However they are worded, all statements below give machine-learned estimates of the named method's results, not calculations or measurements. Some random noise has been added.

When H at a site normally held by Te immediately neighbouring the Ag-on-Zn substitution in ZnTe (F-43m) is treated with ML-predicted HSE06, the complex binding energy (sum of the two neutral formation energies minus that of the neutral pair) is about 1.35 eV.
Note that the ML-predicted HSE06 neutral binding energy (referenced to the two isolated neutral defects, positive if pairing is favoured) for the Fe_i defect next to a single Sb atom replacing O in hexagonal La2O3 is 3.5 eV.
System: a pair of adjacent defects in bulk 2H-WSe2 comprising Ta occupying one W site and the F_Se substitutional defect; functional: ML-predicted HSE06; binding energy (separated minus paired, all defects neutral): about 1.57 eV.
Question: For one P atom in place of a host Ga atom adjacent to a single Sb vacancy in GaSb (F-43m), what is the complex binding energy (sum of the two neutral formation energies minus that of the neutral pair) in ML-predicted HSE06? Answer: about 2.66 eV.
Estimated pairing energy (isolated neutral defects minus neutral pair, positive if bound) for a complex of substitutional Au on the Ti site and an interstitial Pt atom at nearest-neighbour separation in TiO2 (I41/amd) (ML-predicted HSE06): 3.4 eV.
Question: For the 1NN complex of the Si-on-O substitution with substitutional Sb on the O site in La2O3, what is the binding energy (separated minus paired, all defects neutral) in ML-predicted HSE06? Answer: 0.51 eV.
System: substitutional C on the Zr site and Mn at an interstitial site side by side in HfZrO4; functional: ML-predicted HSE06; pair binding energy (energy of the isolated neutral defects minus that of the neutral pair): about 2.9 eV.
The ML-predicted HSE06 functional places the association energy (energy released on pairing, with all species neutral) for the nearest-neighbour pair of vanadium at a site normally held by Al and one Au atom in an interstitial position in wurtzite AlN at 3.1 eV.
For interstitial Ni directly beside one As atom in place of a host O atom in HfSiO4 (I41/amd), we find the ML-predicted HSE06 binding energy (cost of moving the two defects far apart, all species neutral) to be about 5.02 eV.
ML-predicted HSE06 puts the defect-pair binding energy (all species neutral, positive for attraction) for the first-neighbour pair formed by the V_P defect and Sr substituting for Ga in GaP (F-43m) at 3.9 eV.
ML-predicted HSE06 puts the binding energy (cost of moving the two defects far apart, all species neutral) for Bi occupying one O site adjacent to a single Ta interstitial in rutile GeO2 at 0.6 eV.
Evaluating the complex binding energy (sum of the two neutral formation energies minus that of the neutral pair) for Sb on the O sublattice with a vacancy on the O sublattice as its nearest neighbour in orthorhombic Si2N2O with ML-predicted HSE06 gives 1.9 eV.
With the ML-predicted HSE06 functional, the pair dissociation energy (energy needed to split the neutral pair into isolated neutral defects) for O occupying one As site and the S_i defect in adjacent positions in the In0.5Ga0.5As, with In and Ga in alternate (001) planes (the real alloy is mostly random) lattice works out to about 1.5 eV.
Entry for the C interstitial paired with an interstitial C atom at nearest-neighbour distance in cuprite Cu2O: ML-predicted HSE06 neutral-pair binding energy = 1.75 eV.
ML-predicted HSE06 predicts the neutral complex binding energy for one Sb atom in place of a host O atom paired with the Sc_In substitutional defect at nearest-neighbour distance in bixbyite In2O3 to be -0.4 eV.
